Rough figures, taken from calculations and perturbed at random

compound & symmetry & system & theory & remark & result \\
\hline
wurtzite GaN & P63mc & nearest-neighbour pair of an extra Li atom between lattice sites and one Zn atom in place of a host Ga atom & approximate HSE06 & - & binding energy (positive if they attract) (Zn_Ga(-1) + Li_i(+1) → Zn_Ga–Li_i(0)) 0.97 eV \\
BN & F-43m & nearest-neighbor pair of carbon replacing a nitrogen atom and carbon in place of one boron atom & approximate HSE06 & - & E_B (neutral) 6.75 eV \\
theta-Al2O3 & - & first-neighbour pair formed by Mg on the Al sublattice and the Si-on-Al substitution & approximate HSE06 & - & neutral complex dissociation energy 6.79 eV \\
HfZrO4 & Pc & vacancy left by a missing O atom with the V_O defect as its nearest neighbour, an ordered alloy & approximate HSE06 & - & transition level above valence band (+2/+1) 3.54 eV \\
m-ZrO2 & - & carbon substituting for oxygen paired with a niobium atom occupying a zirconium site & approximate HSE06 & - & distance of the -1/-2 level below the conduction band 0.07 eV \\
c-In2O3 & - & Sn on In's site next to W on In's site & approximate HSE06 & - & binding energy of the neutral pair -0.9 eV \\
baddeleyite-type HfO2 & - & complex of carbon in place of one oxygen atom and lanthanum replacing a hafnium atom & approximate HSE06 & - & +2/0 level, VBM-referenced 2.92 eV \\
cuprite Cu2O & - & Mg on the Cu sublattice paired with substitutional Cl on the O site at nearest-neighbour distance & approximate HSE06 & Cl_O–Mg_Cu can rearrange into a lower defect & binding energy associated with Cl_O(0) + Mg_Cu(+1) → Cl_O–Mg_Cu(+1) 0.29 eV \\
3C-SiC & F-43m & B on Si's site next to C on Si's site & approximate HSE06 & - & neutral binding energy 0.24 eV \\
hexagonal La2O3 & - & hydrogen interstitial beside germanium on the lanthanum site & approximate HSE06 & some electrons of Ge_La–H_i(-3) may be the host's own; the host may rearrange around Ge_La–H_i(-3) & binding energy (attraction positive) for Ge_La(-2) + H_i(-1) → Ge_La–H_i(-3) -0.2 eV \\
bixbyite Y2O3 & - & F on O's site next to Si on Y's site & approximate HSE06 & - & thermodynamic charge transition level (0/-1) from the valence band 5.32 eV \\
diamond & - & S at a C site next to S on the C site & approximate HSE06 & - & position of the 0/-1 level above the VBM 3.57 eV \\